Neural-network predictions for real and hypothetical materials (not calculations):

Sr₂Be₄ZnO₈ (space group P6₃cm, No. 185); ML-r2SCAN+U; electron mass (along c): 1.65 m_e
SrCrNiO₅ (space group C2/m, No. 12); ML-DFT-r2SCAN; electron mass (along c): 3.6 m_e
CdTa₂O₆ (space group Pmn2₁, No. 31); ML-DFT-r2SCAN; electron mass (along c): 0.52 m_e
VAs₂O₆ (space group P3̄1m, No. 162); ML-r2SCAN+U; electron mass (along c): 0.57 m_e
CaZnS₂ (space group Pna2₁, No. 33); ML-DFT-r2SCAN; electron mass (along c): 0.35 m_e
K₂BeSnAs₂ (space group Cmce, No. 64); ML-DFT-r2SCAN; electron mass (along c): 0.50 m_e
Ag₃AsS₄ (space group Pmn2₁, No. 31); ML-DFT-r2SCAN; electron mass (along c): 0.204 m_e
Cs₂MgAt₄ (space group Imm2, No. 44); ML-r2SCAN+rVV10; electron mass (along c): 0.32 m_e
BaCdS₂ (space group P4/nmm, No. 129); ML-r2SCAN+rVV10; electron mass (along c): 0.65 m_e
Ca₇TeBr₁₂ (space group R3̄, No. 148); ML-r2SCAN+rVV10; electron mass (along c): 0.94 m_e
ordered Ga₀.₃₇₅Al₀.₆₂₅Sb (space group P4̄, No. 81); ML-r2SCAN+rVV10; electron mass (along c): 0.29 m_e
Rb₂LiBi₂MoP (space group C2/c, No. 15); ML-r2SCAN+rVV10; electron mass (along c): 0.65 m_e
NaMg₂₉Tl₃Cl₂O₃₂ (space group Amm2, No. 38); ML-DFT-r2SCAN; electron mass (along c): 1.96 m_e
Dy3SbO7 (space group Cmcm); ML-DFT-r2SCAN; electron mass (along c): 0.49 m_e
La4Cu3WO12 (space group P21/c); ML-r2SCAN+U; electron mass (along c): 3.5 m_e
Ca6ZnFeO8 (space group P4/mmm); ML-r2SCAN+U; electron mass (along c): 0.44 m_e